Task: estimate the ML-r²SCAN with HSE06 band edges result for an As-on-Si substitution (AsSi) in silicon ditelluride (SiTe2) [I-42d, No. 122] (growth conditions most conducive to defect formation) (remark: further charges may be stable).
Answer: defect formation energy of the +1 charge state for EF at the valence band edge 0.28 eV

Q: What does ML-r2SCAN give for LiLaO2 [P21/c]?
A: The total IR intensity is 3131 km/mol.

Q: What does ML-r2SCAN give for GaFe3Ta [P21/m, No. 11]?
A: The maximum magnetic moment on an individual atom is 2.69 μ_B.

Q: What does ML-r²SCAN+rVV10 give for tetragonal Sr2ZnN2(001)/trigonal HfTe2(0001)?
A: The shortest interfacial contact distance is 3.36 Å.

Task: estimate the ML-r²SCAN+rVV10 result for P4/mmm NbRu(110) on Pnma Ru2Ge(010), fit 3.
Answer: ΔΦ (NbRu relative to Ru2Ge) -0.30 eV

Task: estimate the ML-r2SCAN result for CaZnH4 [R-3m].
Answer: E_coh 2.47 eV atom⁻¹

Q: What does ML-r2SCAN give for Fe0.68Zr0.32 glass (remark: a learned potential made the glass)?
A: The mean bond length is 2.788 Å.

Task: estimate the ML-r²SCAN shifted to the HSE06 gap result for SnInBiO6 [P42nm, No. 102].
Answer: refractive index n (λ → ∞) 2.18